Q: What does ML-HSE06 hybrid DFT give for Na4HgSe3 (Cc)?
A: The estimated band gap Eg is 2.17 eV.

Q: What does ML-HSEsol give for MgTaO3 (Pbca)?
A: The estimated band gap Eg is 1.66 eV.

Q: What does ML-r2SCAN and r2SCAN+rVV10 give for LiAsF6·3H2O (P63mc)?
A: The electronic contribution to the dielectric constant is 2.01.

Task: estimate the ML-r2SCAN+rVV10 with HSE06 band edges result for iron(110) on a palladium disulfide (001) substrate (remark: this method failed a lab check).
Answer: Schottky barrier height for electrons 0.43 eV

Task: estimate the ML-r2SCAN meta-GGA result for Ta6AgZn (Fm-3m).
Answer: formation enthalpy 0.12 eV per atom

Q: What does ML-r2SCAN, quasi-harmonic to first order give for Be6SiO8 (Cmc21)?
A: The r2SCAN-calculated average linear thermal expansivity at T = 300 K is 4.8 10⁻⁶/K.

Task: estimate the ML-r2SCAN+rVV10 result for the tantalum nitride (11−20) (ε-TaN type)–ruthenium aluminide (110) interface (remark: this method failed a lab check).
Answer: interfacial work of separation 2.90 J/m2

Task: estimate the ML-r2SCAN meta-GGA result for N solute in Pd at 750 K.
Answer: ΔG_seg (bulk → GB) -0.33 eV

Q: What does ML-r2SCAN+U give for the (0001) facet of Cu4NiMn3O8 (R-3m)?
A: The γ_surf is 1.19 J/m2.

Task: estimate the ML-r2SCAN meta-GGA result for the (0001) facet of CaTiTeO6 (P-31c).
Answer: E_vac − E_VBM 5.76 eV

Q: What does ML-r2SCAN+rVV10 give for the (1-11) facet of Cu2Si2O5 (P1) (from the bulk band edges)?
A: The E_vac − E_VBM is 5.80 eV.

Q: What does ML-r2SCAN meta-GGA give for a CuGa2/cadmium selenide (0001) Schottky junction?
A: The specific interface energy γi is 0.40 J/m2.